Surrogate-model predictions

According to surrogate r2SCAN+rVV10, CdSe(110) [F-43m] with a BP(110) [F-43m] overlayer has a work of separation of 0.7 J/m².
At the surrogate r2SCAN+rVV10 level, NiTiO3(10-11) [R-3] with a HfC(100) [Fm-3m] overlayer (remark: this method failed a lab check: work of separation) shows a work of separation of 1.46 J/m².
According to surrogate r2SCAN+rVV10, K(110) deposited on FeSi-type RhSi(110) (remark: this method has passed no lab check, and failed one on pairs that react) has a work of separation of 1.28 J/m².
At the surrogate r2SCAN+rVV10 level, Pnma FeB(110) on P4mm BaTiO3(100) (remark: this method failed a lab check: work of separation) shows a work of separation of 1.52 J/m².
At the surrogate r2SCAN+rVV10 level, I41/amd YSi2(001) on Pm-3m TiRe(111) shows a work of separation of 5.43 J/m².
According to surrogate r2SCAN+rVV10, Au(111) deposited on WSi-ended W5Si3-type W5Si3(110) (remark: this method has passed no lab check, and failed one on pairs that react) has a work of separation of 3.4 J/m².
According to surrogate r2SCAN+rVV10, CoGa(110) [Pm-3m] with an Ag(100) [Fm-3m] overlayer has a work of separation of 2.33 J/m².
According to surrogate r2SCAN+rVV10, PtSn(10-10) [P6_3/mmc] with an YSi2(001) [I4_1/amd] overlayer has a work of separation of 1.73 J/m².
According to surrogate r2SCAN+rVV10, RhTe(10-10) [P6_3/mmc] with a TaB2(0001) [P6/mmm] overlayer has a work of separation of 3.57 J/m².
According to surrogate r2SCAN+rVV10, Ru2Si(001) [Pnma] with a CuS(0001) [P6_3/mmc] overlayer has a work of separation of 2.39 J/m².
According to surrogate r2SCAN+rVV10, Pm-3m YbIn(111) on P6/mmm ThIr5(11-21) has a work of separation of 3.45 J/m².
At the surrogate r2SCAN+rVV10 level, La2O3(01-11) [P-3m1] with a NiCl2(0001) [R-3m] overlayer shows a work of separation of 0.39 J/m².